{"compound": "MgZrSi2O7", "space_group": "C2, No. 5", "method": "ML-r²SCAN", "reflectance below the gap": 0.077}
{"compound": "Ca3SnS4", "space_group": "P4/mmm, No. 123", "method": "ML-r²SCAN and r²SCAN+rVV10", "reflectance below the gap": 0.253}
{"compound": "Mg3Sb4O6F6", "space_group": "Pm, No. 6", "method": "ML-r²SCAN+U and HSE06", "reflectance below the gap": 0.082}
{"compound": "PoS2", "space_group": "P1, No. 1", "method": "ML-r²SCAN and r²SCAN+rVV10", "reflectance below the gap": 0.283}